# Output of a DFT surrogate for materials that may not exist (not calculations)

compound, space group, system, functional, result
cubic Ta3RuSn2C(110), #227, -, ML-RPBE, adsorption energy of N by RPBE -1.73 eV
monoclinic Ag3GaSiO5(11-1), #13, -, ML-RPBE, adsorption energy of H by RPBE -0.34 eV
KTi9Cr4CuSe8S3, C2, (11-1) surface, ML-r2SCAN, adsorption energy of H2O by r2SCAN -1.03 eV
monoclinic Y4Cu2AgSb8(110), #7, -, ML-r2SCAN, adsorption energy of H by r2SCAN -0.20 eV
Rh2GeSb, Pmma, (001) surface, ML-RPBE, adsorption energy of C by RPBE 3.65 eV
orthorhombic CaCuIn(101), #62, -, an ML model of the study of adsorption in HSE06 (starting from r2SCAN+rVV10's structures), adsorption energy of O by HSE06 -1.17 eV
orthorhombic CaV3Sb4(131), #69, -, ML-RPBE, adsorption energy of C by RPBE 2.61 eV
orthorhombic LaAg7Ga5(100), #44, -, ML-RPBE, adsorption energy of CO by RPBE -0.49 eV
scheelite lanthanum niobate(110), -, -, ML-r2SCAN, adsorption energy of O by r2SCAN 2.46 eV
orthorhombic GdNiGa4(001), #63, -, ML-RPBE, adsorption energy of OH by RPBE -0.97 eV
tetragonal Sr2MgGa(001), #123, -, ML-RPBE, adsorption energy of H by RPBE -0.36 eV
Fe3Ge, Pm-3n, (111) surface, ML-r2SCAN, adsorption energy of H by r2SCAN -0.85 eV